Machine-learning estimates, not calculations

With surrogate HSE06, we obtain for Se on O's site next to Si on Al's site in alpha-Al2O3 (R-3c) a binding energy of the complex for n-type limit, E_F = E_c (positive means attraction) of 1.26 eV.
Calculations on Si on Zn's site next to interstitial Li in wurtzite ZnO (P63mc) with ML-HSE06 yield a binding energy of the complex for E_F = E_v + E_g/2 (positive means attraction) of -1.03 eV.
Calculations on the O-Sn pair (O_{i}–Sn_{C}) in cubic diamond (C) with ML-estimated HSE06 yield a binding energy of the complex for p-type limit, E_F = E_v (positive means attraction) of 1.04 eV.
Calculations on Ge on Zr's site next to interstitial Zr in monoclinic ZrO2 (P21/c) with surrogate HSE06 yield a binding energy of the complex for (Ge_{Zr}-Zr_{i})′ from Ge_{Zr}′′ + Zr_{i}• (positive means attraction) of 1.72 eV.
With surrogate HSE06, we obtain for the Ni-Pd pair (Ni_{i}–Pd_{Si}) in 3C-SiC (F-43m) a binding energy of the complex for p-type limit, E_F = E_v (positive means attraction) of 0.5 eV.
With ML-HSE06, we obtain for the Mg-Ge pair (Mg_{Y}–Ge_{Y}) in cubic Y2O3 (Ia-3) a binding energy of the complex for (Ge_{Y}-Mg_{Y})• from Ge_{Y}• + Mg_{Y}× (positive means attraction) of 0.57 eV.
Calculations on Al on Hf's site next to Zn on Hf's site in HfZrO4 (Pc) (an ordered alloy) with surrogate HSE06 yield a binding energy of the complex for (Al_{Hf}-Zn_{Hf})× from Al_{Hf}× + Zn_{Hf}× (positive means attraction) of 1.21 eV.
Calculations on the Zr-Zr pair (Zr_{Ga}–Zr_{Ga}) in cubic GaAs with ML-predicted HSE06 yield a binding energy of the complex for neutral defects (positive means attraction) of -0.08 eV.
With surrogate HSE06, we obtain for the Sc-Mo pair (Sc_{Ga}–Mo_{Ga}) in wurtzite GaN (P63mc) a binding energy of the complex for n-type limit, E_F = E_c (positive means attraction) of 0.15 eV.
With surrogate HSE06, we obtain for the Ga-Fe pair (Ga_{Si}–Fe_{Si}) in diamond cubic Si a binding energy of the complex for n-type limit, E_F = E_c (positive means attraction) of 0.14 eV.
Calculations on the Mg-Ti pair (Mg_{i}–Ti_{Mg}) in B1 MgO with ML-estimated HSE06 yield a binding energy of the complex for neutral defects (positive means attraction) of 1.04 eV.
With ML-predicted HSE06, we obtain for the F-Cu pair (F_{S}–Cu_{W}) in 2H-WS2 a binding energy of the complex for n-type limit, E_F = E_c (positive means attraction) of 1.46 eV.
With ML-predicted HSE06, we obtain for the Co-La pair (Co_{i}–La_{Si}) in N2 O1 Si2 (Cmc21) a binding energy of the complex for (La_{Si}-Co_{i})• from La_{Si}× + Co_{i}• (positive means attraction) of 1.7 eV.
With estimated HSE06, we obtain for the Cl-Zr pair (Cl_{i}–Zr_{Ge}) in argutite (GeO2) a binding energy of the complex for (Zr_{Ge}-Cl_{i})′ from Zr_{Ge}× + Cl_{i}′ (positive means attraction) of 0.66 eV.
Calculations on the Na-F pair (Na_{i}–F_{O}) in quartz (SiO2) (P3221) with ML-estimated HSE06 yield a binding energy of the complex for (F_{O}-Na_{i})•• from F_{O}• + Na_{i}• (positive means attraction) of -1.07 eV.
With surrogate HSE06, we obtain for the vacancy-Ba pair (v_{Hf}–Ba_{Hf}) in m-HfO2 a binding energy of the complex for neutral defects (positive means attraction) of 2.66 eV.